Surrogate-model predictions

Q: What does ML-estimated r²SCAN give for interstitial Co (Co_i) diffusion in silicon (q=+3)?
A: The migration barrier is 1.05 eV.

Q: What does ML-r²SCAN give for I migration by the interstitial mechanism in MgO in Fm-3m (rock-salt, charge +1)?
A: The migration barrier is 1.76 eV.

Task: estimate the ML-estimated r²SCAN result for Va_Al-mediated Sr_Al diffusion in corundum aluminum oxide (q=-4).
Answer: migration barrier 2.68 eV

Task: estimate the surrogate r²SCAN result for Va_Si-mediated Hf_Si diffusion in 3C-silicon carbide (q=0).
Answer: migration barrier 5.12 eV

Task: estimate the ML-predicted HSE06 result for Al migration by the interstitial mechanism in Ga2O3 in C2/m (β-phase, charge +1).
Answer: migration barrier 1.27 eV

Q: What does ML-r²SCAN give for Va_Ti-mediated Y_Ti diffusion in rutile titania (q=-5)?
A: The migration barrier is 2 eV.

Task: estimate the ML-r²SCAN result for Ca migration by the vacancy mechanism in Ir in Fm-3m (fcc, on Ir's site, paired with a vacancy of Ir).
Answer: migration barrier 2.58 eV

Task: estimate the ML-HSE06 result for P migration by the interstitial mechanism in GaSb in F-43m (zinc-blende, charge -1).
Answer: migration barrier 0.82 eV